Surrogate-model predictions

| formula | space group | case | theory | result |
|---|---|---|---|---|
| bixbyite In₂O₃ | - | C-Cu pair (Cᵢ–Cuᵢ) | surrogate HSE | binding energy (Cᵢ (q = 0) + Cuᵢ (q = +1) + e⁻ -> (Cᵢ-Cuᵢ) (q = 0), isolated defects minus complex) 1 eV |
| HfZrO₄ | Pc | Be-K pair (Beᵢ–Kᵢ), atomically ordered alloy | ML-estimated HSE | binding energy (Beᵢ (q = -2) + Kᵢ (q = 0) -> (Beᵢ-Kᵢ) (q = -2), isolated defects minus complex) 0.8 eV |
| zinc-blende SiGe | F-43m | Fe on Ge's site next to interstitial Mn, an ordered alloy | estimated HSE | binding energy (neutral pair from neutral constituents, isolated defects minus complex) 0.65 eV |
| 2H-MoS₂ | P6₃/mmc | Be-C pair (Be(Mo)–C(S)) | ML-estimated HSE | binding energy (Be(Mo) (q = 0) + C(S) (q = 0) + h⁺ -> (Be(Mo)-C(S)) (q = +1), isolated defects minus complex) 1.52 eV |
| rutile SnO2 | P42/mnm | Ca on Sn's site next to interstitial Li | ML-estimated HSE | binding energy (neutral pair from neutral constituents, isolated defects minus complex) 2.83 eV |
| wurtzite GaN | P63mc | Ta on Ga's site next to interstitial Li | ML-HSE | binding energy (neutral pair from neutral constituents, isolated defects minus complex) 0.28 eV |
| monoclinic HfO2 | P21/c | Cu on Hf's site next to interstitial F | ML-estimated HSE | binding energy (neutral pair from neutral constituents, isolated defects minus complex) 1.36 eV |
| HfSiO₄ | I4₁/amd | Hf-Zr pair (Hf(Si)–Zr(Si)) | estimated HSE | binding energy (Hf(Si) (q = +1) + Zr(Si) (q = 0) -> (Hf(Si)-Zr(Si)) (q = +1), isolated defects minus complex) 0.23 eV |
| cubic InP | F4̄3m | O-vacancy pair (O(P)–Va(P)) | estimated HSE | binding energy (O(P) (q = +1) + Va(P) (q = +1) -> (O(P)-Va(P)) (q = +2), isolated defects minus complex) 0.16 eV |
| Si-I | - | Ag-N pair (Ag(Si)–N(Si)) | ML-HSE | binding energy (Ag(Si) (q = 0) + N(Si) (q = 0) -> (Ag(Si)-N(Si)) (q = 0), isolated defects minus complex) 1.88 eV |
| A-La₂O₃ | - | Al-P pair (Al(La)–P(O)) | ML-HSE | binding energy (neutral pair from neutral constituents, isolated defects minus complex) 1 eV |
| zinc-blende GaSb | F-43m | Ga on Sb's site next to N on Sb's site | ML-predicted HSE | binding energy (Ga(Sb) (q = 0) + N(Sb) (q = 0) -> (Ga(Sb)-N(Sb)) (q = 0), isolated defects minus complex) 0.24 eV |